Surrogate-model predictions for possibly hypothetical materials (not first-principles results):

We ran ML-r2SCAN on Al2WO6 in I4/m and found that its K0 is 157 GPa. When ordered AlSe0.5S0.5 in P-3m1 is calculated with ML-r2SCAN+rVV10, the K0 is 32.5 GPa. When Al4CO2N in I-4m2 is calculated with ML-r2SCAN, the K0 is 198 GPa. We ran ML-r2SCAN on InGe3N5 in Pca21 and found that its K0 is 141 GPa.